Cd (0001) on NaTaO3 (010) (orthorhombic perovskite structure); ML-r²SCAN+rVV10 with HSE06 band edges; electron barrier height 0.46 eV
Au (111) on ThO2 (111) (fluorite structure); ML-r²SCAN+rVV10 with HSE06 band edges; electron barrier height 3.35 eV
Pd (001) on MgSiN2 (010) (β-NaFeO2 structure); ML-r²SCAN+rVV10 with HSE06 band edges; electron barrier height 3.39 eV
K (110) on HfO2 (101) (tetragonal zirconia structure); ML-r²SCAN+rVV10 with HSE06 band edges; electron barrier height 0.82 eV
Tl (0001) on ZnTiO3 (10−14) (ilmenite structure); ML-r²SCAN+rVV10 with HSE06 band edges; electron barrier height 0.88 eV
Nb (110) on In2O3 (11−20) (corundum structure); ML-r²SCAN+rVV10 with HSE06 band edges; electron barrier height -0.74 eV
CoAl (110) on CaF2 (110) (fluorite structure); ML-r²SCAN+rVV10 with HSE06 band edges; electron barrier height 3.82 eV
Cd (0001) on HfGeO4 (112) (scheelite structure); ML-r²SCAN+rVV10 with HSE06 band edges; electron barrier height 2.77 eV
Au(001) on SnO(001) (litharge structure); ML-r²SCAN+rVV10 with HSE06 band edges; electron barrier height -0.26 eV
Re (0001) on HfO2 (001) (baddeleyite structure); ML-r²SCAN+rVV10 with HSE06 band edges; electron barrier height 1.80 eV
In (101) on Na2O (111) (antifluorite structure); ML-r²SCAN+rVV10 with HSE06 band edges; electron barrier height 1.45 eV
Fe (110) on LiF (001) (rock salt structure); ML-r²SCAN+rVV10 with HSE06 band edges; electron barrier height 5.75 eV
Co (0001) on HfSiO4 (101) (zircon structure); ML-r²SCAN+rVV10 with HSE06 band edges; electron barrier height 3.73 eV
W (110) on LiNbO3 (11−20) (lithium niobate structure); ML-r²SCAN+rVV10 with HSE06 band edges; electron barrier height 0.92 eV
TiN(001) on Si3N4(0001) (β-silicon nitride structure); ML-r²SCAN+rVV10 with HSE06 band edges; electron barrier height 3.44 eV
Ir(001) on LaAlO3(11−20) (rhombohedral perovskite structure); ML-r²SCAN+rVV10 with HSE06 band edges; electron barrier height 2.15 eV
Mg (0001) on SnO2-terminated BaSnO3 (001) (cubic perovskite structure); ML-r²SCAN+rVV10 with HSE06 band edges; electron barrier height -0.74 eV
Cr (110) on KTaO3 (110) (cubic perovskite structure); ML-r²SCAN+rVV10 with HSE06 band edges; electron barrier height -0.35 eV
Cu (111) on ZrO2 (100) (polar orthorhombic hafnia structure); ML-r²SCAN+rVV10 with HSE06 band edges; electron barrier height 1.38 eV
Ni (001) on LaGaO3 (120) (orthorhombic perovskite structure); ML-r²SCAN+rVV10 with HSE06 band edges; electron barrier height 2.40 eV
CoAl (110) on YPO4 (100) (zircon structure); ML-r²SCAN+rVV10 with HSE06 band edges; electron barrier height 3.53 eV
Pt3Sn (111) on LaOBr (001) (matlockite structure); ML-r²SCAN+rVV10 with HSE06 band edges; electron barrier height 2.14 eV
Co (0001) on Ca-terminated CaSnO3 (010) (orthorhombic perovskite structure); ML-r²SCAN+rVV10 with HSE06 band edges; electron barrier height 0.52 eV
Ag (001) on AlN (11−20) (wurtzite structure); ML-r²SCAN+rVV10 with HSE06 band edges; electron barrier height 2.97 eV